The following values are all machine-learning estimates of the named functional's results, rather than calculations or measurements. Some random noise has been added.

Next is an extra Cl atom between lattice sites as a nearest neighbour of the Zr_i defect in bulk 2H-WSe2, where surrogate HSE06 puts the neutral-pair binding energy (positive when the pair is more stable than its separate neutral parts) at 1.77 eV.
The surrogate HSE06 number for the pair binding energy (neutral charge states, negative if unbound) of the Cd-on-B substitution adjacent to the In_B substitutional defect in BN (P63/mmc) is 0.9 eV.
With surrogate r2SCAN, the relaxed separation energy per unit area for the Y(0001)/rock salt-type HfC(001) interface after the addition of B at 1 monolayer coverage (remark: not checked against measurements) is 2.4 J/m2.
If surrogate r2SCAN is used for the ZrGe2/Si(001) heterointerface hosting substitutional Mg (remark: an idealized interface), the resulting interface segregation energy (referenced to the dopant inside the semiconductor, negative if the best interface site attracts it) is -2.13 eV.
[surrogate r2SCAN+rVV10] The relaxed adhesion energy (work per area to split the interface, minimized over which surface keeps the impurity) for Mg(0001) on anti-rutile-type Ti2N(111) with 13.2 atoms/nm² of S trapped beneath the film (remark: this method has passed no lab check, and failed one on pairs that react) is about 2.3 J/m².
Modelling SiGe, ordered as zinc blende (the real alloy is random) containing Sb on the Ge sublattice and an interstitial W atom as nearest neighbours with surrogate HSE06, one finds that the association energy (energy released on pairing, with all species neutral) is 0.2 eV.
The surrogate HSE06 value of the defect-pair binding energy for the Te monovacancy adjacent to the As_Zn substitutional defect in zinc-blende ZnTe (remark: all defects neutral) is about 1.5 eV.
